Estimates, from a fitted model

For each compound: ML-estimated volume per atom [Å³]; ML-estimated thermal conductivity [W m⁻¹ K⁻¹]; ML-estimated modulus of rigidity [GPa]
Ca2 Ir1 Na1 O6 = 12.4 3.09 45.6
C2 Cl3 La1 Li10 O3 = 13.5 1.96 29.1
NiCdH4B4O10 = 9.1 2.59 36.7
Ir1 Mg1 Pr1 = 22 10.4 30.4
monoclinic C2 In2 N2 Na8 O7 V2 (#4) = 14.3 2.19 27.7
Sr5Bi3O16 = 14.3 1.80 40.6
Cl4 Ga1 H3 O1 = 18.9 1.18 6.2
Er4 Mg1 Ru1 = 26 0.98 27.6
PH6AuGe2C2N2F6 = 12.2 1.24 7.5
Cd13 O10 = 15.1 2.80 30.0
Cl4 F1 Sn1 Y3 = 26 1.39 18.6
Cu1 Ga1 Mn2 = 13.7 10.9 51
Ag1 Au1 Se4 = 23 1.04 16.9
Ca1 Dy2 Ni1 O5 = 12.5 2.62 77
H6 O8 P1 Se1 = 10.1 1.15 12.3
monoclinic SiAuH6C2F5 (#14) = 11.9 1.25 5.1
VGeO3 = 11.1 6.9 64
NbFe3O7 = 11.5 3.95 64
Yb7H17C25O4 = 10.8 3.30 17.3
KH4CN3 = 9.8 1.84 12.6
Cs1 In5 O8 = 14.3 5.3 51
Ba5 Cu4 Ho8 S21 = 23 1.26 34.2
Fe10Ge3H4O18 = 10.5 2.84 46.5
Cd0.3Mg0.7CuH8Cl4O4 = 12.6 1.93 11.7
BaRbAsS3 = 30 0.74 11.5
Na2ZrSi3O9 = 12.8 2.59 45.0
VH6SeO8 = 10.1 1.45 12.8
Si1 Sn2 = 29 13.3 31.4
Al1 Cs4 P4 S12 = 29 0.72 6.7
As1 F15 N2 Te3 = 15.8 0.65 8.7
Cd2 Pb3 Se17 Zr6 = 25 0.71 22.2
Al2 Ge1 S1 = 22 9.7 33.8